According to ML-HSE06 with spin–orbit coupling, the interface of GaAs with In0.125Al0.875As0.375P0.625 on GaAs0.8125Sb0.1875(001) (remark: this method failed a lab check) has a valence band offset Ev(GaAs) − Ev(In0.125Al0.875As0.375P0.625) of 0.7 eV.
At the ML-HSE06 with spin–orbit coupling level, the interface of Al0.0625Ga0.9375As with ZnSe on InP(001) (remark: this method failed a lab check) shows a valence band offset Ev(Al0.0625Ga0.9375As) − Ev(ZnSe) of 0.8 eV.
According to ML-HSE06 with spin–orbit coupling, the interface of GaAs0.4375P0.5625 with AlAs0.125P0.875 on InP(001) (remark: this method failed a lab check) has a valence band offset Ev(GaAs0.4375P0.5625) − Ev(AlAs0.125P0.875) of 0.6 eV.
At the ML-HSE06 with spin–orbit coupling level, the interface of MgS0.8125Se0.1875 with In0.3125Al0.6875As0.75P0.25 on GaSb(001) (remark: this method failed a lab check) shows a valence band offset Ev(MgS0.8125Se0.1875) − Ev(In0.3125Al0.6875As0.75P0.25) of -1.8 eV.